Estimated by a model fitted to DFT

ML-estimated r²SCAN+rVV10 predicts that TiW(111) [bcc (111)] grown on CaF2(110) (remark: this method failed a lab check: work of separation) has an interfacial work of separation of 1.33 J/m2.

ML-estimated r²SCAN+rVV10 predicts that NdPt2(111) grown on SrHg(100) has an interfacial work of separation of 2.23 J/m2.

ML-estimated r²SCAN+rVV10 gives bcc W(110) grown on TaNi3(001) an interfacial work of separation of 5.14 J/m2.

ML-estimated r²SCAN+rVV10 predicts that MgGeN2(100) grown on tetragonal ZrO2(101) has an interfacial work of separation of 2.14 J/m2.

ML-estimated r²SCAN+rVV10 gives Cr(110) on top of Pd-ended PdCoO2(0001) (remark: this method has passed no lab check, and failed one on pairs that react) an interfacial work of separation of 5.64 J/m2.

ML-estimated r²SCAN+rVV10 gives Ti8C5(01-15) grown on MgB2(10-10) an interfacial work of separation of 5.03 J/m2.

ML-estimated r²SCAN+rVV10 gives Ba2Nb5O9(001) grown on FeF2(110) (remark: this method failed a lab check: work of separation) an interfacial work of separation of 1.47 J/m2.

ML-estimated r²SCAN+rVV10 predicts that P4/mmm NbRu(110) on I4/mmm Ca4Bi2O(001) (remark: this method failed a lab check: work of separation) has an interfacial work of separation of 1.57 J/m2.

ML-estimated r²SCAN+rVV10 gives Rh(111) grown on Ac(111) an interfacial work of separation of 3.89 J/m2.

ML-estimated r²SCAN+rVV10 gives Cu(100) grown on Nb3Si(100) an interfacial work of separation of 3.47 J/m2.

ML-estimated r²SCAN+rVV10 gives ThSe(100) grown on Cs2O(0001) (remark: this method failed a lab check: work of separation) an interfacial work of separation of 0.23 J/m2.

ML-estimated r²SCAN+rVV10 gives Nb3Sn(110) grown on CoSi2(110) an interfacial work of separation of 4.33 J/m2.

ML-estimated r²SCAN+rVV10 predicts that Pt2B(0001) grown on Hf5Al3N(0001) has an interfacial work of separation of 5.02 J/m2.

ML-estimated r²SCAN+rVV10 gives TaSb2(001) grown on Ti3AlN(110) an interfacial work of separation of 3.65 J/m2.

ML-estimated r²SCAN+rVV10 predicts that Fm-3m Pd(100) on Pna21 ZnCl2(100) (remark: this method failed a lab check: work of separation) has an interfacial work of separation of 1.11 J/m2.

ML-estimated r²SCAN+rVV10 predicts that Cs2PtCl6(110) grown on Ge(111) has an interfacial work of separation of 0.48 J/m2.

ML-estimated r²SCAN+rVV10 gives CoSi2(110) grown on La2TiO5(001) (remark: this method failed a lab check: work of separation) an interfacial work of separation of 1.9 J/m2.

ML-estimated r²SCAN+rVV10 predicts that I4/mmm Bi2O2Se(101) on P3m1 CuScS2(11-20) has an interfacial work of separation of 0.92 J/m2.

ML-estimated r²SCAN+rVV10 gives Pt3Sn(111) on top of NaTaO3(001) (remark: this method failed a lab check: a work of adhesion's change between two substrates) an interfacial work of separation of 0.84 J/m2.

ML-estimated r²SCAN+rVV10 gives Im-3m Nb(110) on Pm-3n W(110) an interfacial work of separation of 4.96 J/m2.

ML-estimated r²SCAN+rVV10 predicts that ZnPtF6(01-12) grown on MnS(100) has an interfacial work of separation of 0.78 J/m2.

ML-estimated r²SCAN+rVV10 gives cubic CdS(110) grown on MgH2(110) an interfacial work of separation of 0.48 J/m2.

ML-estimated r²SCAN+rVV10 gives C2/m Ga4GeO8(20-1) on Pnma GeSe(100) an interfacial work of separation of 0.33 J/m2.

ML-estimated r²SCAN+rVV10 gives FeB(110) grown on Cs2SnCl6(110) (remark: this method failed a lab check: work of separation) an interfacial work of separation of 0.41 J/m2.

ML-estimated r²SCAN+rVV10 gives Ru2Si(010) grown on AlB2-type YSi2(11-20) an interfacial work of separation of 3.55 J/m2.

ML-estimated r²SCAN+rVV10 predicts that Pm-3m HfRu(110) on I41/amd HfSiO4(101) (remark: this method failed a lab check: work of separation) has an interfacial work of separation of 2.22 J/m2.

ML-estimated r²SCAN+rVV10 gives YMg(100) grown on ZrC(100) an interfacial work of separation of 2.16 J/m2.

ML-estimated r²SCAN+rVV10 gives W(110) on Ti-ended Ti2GaC(0001) (211 MAX structure) (remark: this method has passed no lab check, and failed one on pairs that react) an interfacial work of separation of 5.72 J/m2.

ML-estimated r²SCAN+rVV10 predicts that ScVO4(100) grown on Mg2Si(110) has an interfacial work of separation of 1.34 J/m2.

ML-estimated r²SCAN+rVV10 gives SrO(100) grown on CuBSe2(110) an interfacial work of separation of 0.35 J/m2.

ML-estimated r²SCAN+rVV10 predicts that Ir(111) grown on Ta4N5(100) has an interfacial work of separation of 3.82 J/m2.

ML-estimated r²SCAN+rVV10 gives I4/mcm Mo2B(101) on P-43m Cu3VS4(110) (remark: this method failed a lab check: work of separation) an interfacial work of separation of 2.98 J/m2.